Machine-learning estimates for materials that may not exist (not calculations)

formula & symmetry & theory & result \\
\hline
Zn$_3$V$_4$TiZr$_2$Ba$_2$O$_{21}$ & P$\bar{3}$m1, #164 & ML-r2SCAN meta-GGA & average LTC at room temperature excluding isotope scattering, from r2SCAN Boltzmann transport calculations 1.44 W/mK \\
ZrSiSe/1L-PdS$_2$ junction & - & ML-r2SCAN+rVV10 & unrelaxed W$_{sep}$ 0.28 J/m2 \\